Estimates, from a fitted model

# ML-estimated melting temperature [K]; ML-estimated thermal conductivity [W/(m K)]; ML-estimated enthalpy of formation [eV/atom]
Ba5In2Se8, 1481 0.72 -1.8
Er1 F6 K3 (P21/c), 1247 2.07 -3.6
Na3AlBr6, 692 0.55 -1.7
Ga2 La1 Ru2, 1601 14.0 -0.50
Ir8 W1, 2732 62 -0.16
As2 Fe1 S4, 819 2.13 -0.31
Ni5 Sr1, 1540 35.6 -0.09
Rb3GdAs2S8, 960 0.90 -1.1
AsNa3Se4, 824 0.94 -0.8
Ge1 Ni2 Sc1, 1673 12.0 -0.67
Hg5 Pt6 (P63/mcm), 1225 34.1 -0.08
tin tetrachloride, 290 1.25 -1.1
Br3 Co1 Cs1 (P63/mmc), 811 0.74 -1.3
Fe(MnO4)2, 739 3.03 -1.2
In34 Te11, 650 20.4 -0.22
MnPtP, 1327 6.0 -0.60
Bi3 Ce1 Cs1 S11 Ti2, 1197 0.54 -1.1
F2 S1 Sn2, 762 1.03 -1.6
Li2CS3, 690 2.37 -0.74
Cd2 I10 K3 Nd1, 714 0.311 -1.3
Ca0.9Ce0.1, 968 30.1 -0.05
Pm-3m Ag0.78Te0.22, 1045 11.7 -0.03
Cs3 F9 Sc2, 1058 1.50 -3.8
Cl6 Cs3 Sm1, 1111 0.62 -2.5